A fitted model's guesses.

1. orthorhombic Sn3PtBa2(010) surface in Pmm2: ML-RPBE ΔE_H (RPBE) -0.11 eV
2. HfV5C3 in C2/m, (10-1) surface: ML-RPBE ΔE_S (RPBE) -3.31 eV
3. rhombohedral GaRhCaBa(10-14) surface in R3m: an ML model of the study of adsorption in HSE06+D4 (starting from r2SCAN+U's structures) HSE06-D4 adsorption energy of CO -1.89 eV
4. monoclinic Al5Zr4(201) surface in C2/m: ML-r2SCAN Ead of C using r²SCAN 1.10 eV
5. monoclinic Pd6Ni2La12Se21S7(010) surface in Cm: ML-RPBE E_ads of CO (RPBE) -0.75 eV
6. rhombohedral Ni14PTe13(0001) surface in R3: ML-RPBE ΔE_H (RPBE) -0.10 eV
7. tetragonal Bi7CaAs40(110) surface in I-4c2: ML-RPBE ΔE_C (RPBE) 3.62 eV
8. Hf3V3Fe2Si16 in P42/mnm, (110) surface: ML-r2SCAN Ead of F using r²SCAN -1.88 eV
9. rhombohedral NbZrN2(10-14) surface in R-3m: ML-r2SCAN Ead of O using r²SCAN -1.20 eV
10. hexagonal GaPdNi(11-21) surface in P-62m: ML-RPBE ΔE_N (RPBE) 0.40 eV
11. Na2ZrC9 in R3m, (10-17) surface: an ML model of the study of adsorption in HSE06+D4 (starting from r2SCAN's structures) adsorption energy of chlorine from HSE06 with the D4 dispersion correction -1.76 eV
12. ZrNb3CoSi2Au6 in P2/m, (011) surface: an ML model of the study of adsorption in HSE06+D4 (starting from r2SCAN's structures) adsorption energy of hydrogen from HSE06 with the D4 dispersion correction -0.79 eV
13. tetragonal VTiTbN4(001) surface in P4/nmm: an ML model of the study of adsorption in HSE06+D4 (starting from r2SCAN's structures) adsorption energy of fluorine from HSE06 with the D4 dispersion correction 0.00 eV
14. hexagonal Hf2Te(0001) surface in P6_3/mmc: an ML model of the study of adsorption in HSE06 (starting from r2SCAN+rVV10's structures) O adsorption energy (HSE06) -3.04 eV
15. monoclinic Ag2TeO2(100) surface in P2_1/c: an ML model of the study of adsorption in HSE06 (starting from r2SCAN's structures) H adsorption energy (HSE06) 0.37 eV
16. rhombohedral Pd3Se8(10-11) surface in R-3: an ML model of the study of adsorption in HSE06+D4 (starting from r2SCAN's structures) adsorption energy of chlorine from HSE06 with the D4 dispersion correction 0.07 eV
17. cubic ordered Sc0.75Ga0.25N(210) surface in Pm-3m: an ML model of the study of adsorption in HSE06 (starting from r2SCAN's structures) H adsorption energy (HSE06) -0.85 eV
18. hexagonal ordered Mg2.625Cd0.375H7(0001) surface in P-6m2: ML-RPBE ΔE_C (RPBE) 4.13 eV
19. Mg6CdBi in P-6m2, (10-13) surface: ML-RPBE E_ads of CH3 (RPBE) 0.68 eV
20. RuSi64 in P-43m, (311) surface: an ML model of the study of adsorption in HSE06+D4 (starting from r2SCAN's structures) adsorption energy of hydrogen from HSE06 with the D4 dispersion correction -1.00 eV
21. orthorhombic WScC(111) surface in Cmcm: an ML model of the study of adsorption in HSE06 (starting from r2SCAN's structures) E_ads of NH3 (HSE06) -1.30 eV
22. ZrTi3N4 in P63/mmc, (10-12) surface: ML-r2SCAN Ead of S using r²SCAN -2.92 eV
23. Mg3Ga4Al in Pmma, (010) surface: ML-RPBE ΔE_S (RPBE) -1.35 eV
24. IrOCl3 in P42/mnm, (210) surface: ML-r2SCAN NH3 adsorption energy (r2SCAN) -1.32 eV
25. cubic In31TiP32(310) surface in P-43m: an ML model of the study of adsorption in HSE06+D4 (starting from r2SCAN's structures) HSE06-D4 adsorption energy of CO -0.79 eV
26. tetragonal Ca22Sb6Pt3Rh3(110) surface in P4_2/mnm: ML-r2SCAN Ead of H using r²SCAN -0.92 eV
27. orthorhombic Pb2O3 (lead sesquioxide) in Cmcm, (010) slab: an ML model of the study of adsorption in HSE06+D4 (starting from r2SCAN's structures) adsorption energy of hydrogen from HSE06 with the D4 dispersion correction -1.08 eV
28. monoclinic Ga2Ge2O7(001) surface in P2_1/c: an ML model of the study of adsorption in HSE06+D4 (starting from r2SCAN+rVV10's structures) adsorption energy of oxygen from HSE06 with the D4 dispersion correction 3.37 eV
29. orthorhombic Ir6FeCr5(110) surface in Immm: ML-RPBE E_ads of OH (RPBE) -0.59 eV
30. orthorhombic Ni5ScB2(015) surface in Immm: an ML model of the study of adsorption in HSE06 (starting from r2SCAN's structures) N adsorption energy (HSE06) -0.86 eV
31. monoclinic Zr11CeO24(100) surface in Cm: ML-RPBE ΔE_N (RPBE) 2.42 eV
32. tetragonal Mg4LaSr3(114) surface in P4/mmm: ML-BEEF-vdW, on RPBE's structures H adsorption energy (BEEF-vdW) -0.64 eV